Estimates, from a fitted model

For each compound: ML-estimated total thermal conductivity [W/(m K)]; ML-estimated elastic modulus [GPa]; ML-estimated formation enthalpy [eV/atom]
Pr3Si2O8Br = 1.89 134 -3.48
K8AlSb4 = 0.73 19.4 -0.58
Y3Sc5O12 = 6.3 224 -3.95
RuSe = 9.7 141 -0.29
Ca3CdPtO6 = 1.74 149 -2.29
Sr(HO)2 = 8.1 48.4 -2.01
Co4Bi6S13 = 1.13 57 -0.39
Ru0.9Nd0.1S1.9 = 8.8 222 -0.74
Ta5Se4 (I4/m, No. 87) = 5.2 134 -0.67
CuAsS2 = 1.79 74 -0.27
BaCaS4Si = 1.16 50.1 -1.86
Tl3SmS4 (I-42m, No. 121) = 0.62 39.8 -0.93
TmScO3 = 2.92 230 -3.94
Ca2BaSb2 = 2.88 46.4 -1.21
AlSbPt3 = 9.3 145 -0.71
AlInSb2 = 7.0 65 -0.21